ML estimates for materials that may not exist:

ML-r²SCAN+rVV10 gives LaYO₂Br₂ in #99 a modulus of elasticity of 73 GPa.